Machine-learning estimates, not calculations

| compound | symmetry | case | functional | remark | result |
|---|---|---|---|---|---|
| rutile SnO2 | - | Al_Sn-Ca_Sn pair | estimated HSE06 | shallow levels aren't counted | +1/0 thermodynamic level (from VBM) 0.39 eV |
| alpha-Al2O3 | R-3c | one Na atom in an interstitial position adjacent to C substituting for Al | surrogate HSE06 | shallow levels aren't counted | position of the +1/0 level above the VBM 4.38 eV |
| wurtzite ZnO | - | Zr on Zn's site next to interstitial Ni | surrogate HSE06 | shallow levels aren't counted | +4/+3 level, VBM-referenced 0.21 eV |
| diamond-cubic Ge | Fd-3m | P on Ge's site next to interstitial Li | ML-estimated HSE06 | shallow levels aren't counted | ε(+2/0) referenced to the valence band edge 0.55 eV |
| monoclinic HfO2 | - | Lu replacing a Hf atom paired with an extra, interstitial O atom | surrogate HSE06 | shallow levels aren't counted | 0/-1 charge-state transition energy above the VBM 1.22 eV |
| HfZrO4 | Pc | Sc on the Hf site beside substitutional Re on the Zr sublattice, an ordered alloy | ML-predicted HSE06 | shallow levels aren't counted | location of ε(-3/-4) above the valence band edge 5.26 eV |
| hafnon, HfSiO4 | - | substitutional C on the O sublattice paired with an Y_Si substitution | ML-predicted HSE06 | shallow levels aren't counted | -2/-3 thermodynamic level (from VBM) 4.7 eV |
| zinc-blende InP | - | Sb on In's site next to Si on P's site | estimated HSE06 | shallow levels aren't counted | (+1/0) level measured from the valence band maximum 1.2 eV |
| alpha-quartz SiO2 | P3221 | Sr on Si's site next to Zr on Si's site | ML-predicted HSE06 | shallow levels aren't counted | energy of the -1/-2 transition above the valence band top 3.59 eV |
| c-elemental silicon | - | silver at a substitutional site complexed with interstitial vanadium | ML-predicted HSE06 hybrid DFT | shallow levels aren't counted | (0/−) level relative to the valence band maximum 0.92 eV |
| diamond | - | Be on C's site next to Be on C's site | ML-predicted HSE06 | shallow levels aren't counted | ε(-1/-2) − E_V 3.22 eV |
| wurtzite GaN | P63mc | extra, interstitial Ga atom beside a Nb atom occupying a Ga site | surrogate HSE06 | shallow levels aren't counted | thermodynamic charge transition level (+2/+1) from the valence band 1.99 eV |
| tetragonal ZrSiO4 | I41/amd | Si-site Lu neighboring vanadium in an interstitial position | ML-HSE06 | shallow levels aren't counted | E(-1/-2) - E_VBM 6.07 eV |
| zinc-blende SiC | - | Al on the C site next to an extra, interstitial F atom | ML-estimated HSE06 | shallow levels aren't counted | location of ε(+2/+1) above the valence band edge 0.68 eV |
| SiGe, ordered as zinc blende (the real alloy is random) | - | S on Si's site next to a vacancy of Si | estimated HSE06 | shallow levels aren't counted | ε(0/-1) − E_V 0.7 eV |
| beta-Ga2O3 | C2/m | C_Ga-Cl_i pair | ML-estimated HSE06 | shallow levels aren't counted | transition level above valence band (+2/+1) 2.19 eV |
| InGaZnO4 | P2/m | Fe_Ga-W_In complex, an ordered alloy | ML-HSE06 | shallow levels aren't counted | thermodynamic +3/+2 level above the valence band 1.68 eV |
| bixbyite In2O3 | Ia-3 | 1NN complex of one Ca atom in place of a host In atom with B on the In sublattice | ML-HSE06 | shallow levels aren't counted | energy of the +2/+1 transition above the valence band top 0.19 eV |